Predictions of a model fitted to DFT for known or invented materials

We ran ML-r2SCAN meta-GGA on the Zr₂Ga/diamond(110) contact and found that its interface energy is 3.02 J/m². When ZrCo2 on GaN(10-10) is calculated with ML-r2SCAN meta-GGA, the interface energy is 0.85 J/m². We ran ML-r2SCAN meta-GGA on WN on Si(110) and found that its interface energy is -1.67 J/m². We ran ML-r2SCAN meta-GGA on the Na/GaN(000-1) contact and found that its interface energy is 1.44 J/m². We ran ML-r2SCAN meta-GGA on the Y₃Ge₅/BP(110) contact and found that its interface energy is 0.85 J/m². When CoSn2 on diamond(111) is calculated with ML-r2SCAN meta-GGA, the interface energy is 3.42 J/m². When the Ti₃SiC₂/InP(110) contact is calculated with ML-r2SCAN meta-GGA, the interface energy is -0.86 J/m². When the Rh₂Si/AlGaAs₂(001) contact is calculated with ML-r2SCAN meta-GGA, the interface energy is 1.01 J/m². We ran ML-r2SCAN meta-GGA on the NiSi₂/Ge(111) contact and found that its interface energy is 0.67 J/m². When ScRh3 on AlGaN2(10-10) is calculated with ML-r2SCAN meta-GGA, the interface energy is 0.91 J/m². We ran ML-r2SCAN meta-GGA on the VCoSi/AlGaSb₂(001) contact and found that its interface energy is 1.65 J/m². We ran ML-r2SCAN meta-GGA on the NbPt₂/SiGe(110) contact and found that its interface energy is 0.18 J/m². When the NiAs/CdZnTe₂(110) contact is calculated with ML-r2SCAN meta-GGA, the interface energy is 0.88 J/m². When the RuAl/AlGaSb₂(001) contact is calculated with ML-r2SCAN meta-GGA, the interface energy is 0.78 J/m². We ran ML-r2SCAN meta-GGA on the TiH₂/InAlP₂(001) contact and found that its interface energy is 0.57 J/m². We ran ML-r2SCAN meta-GGA on the TiSb/Si(001) contact, with Sn segregated at the interface and found that its interface energy is 0.85 J/m².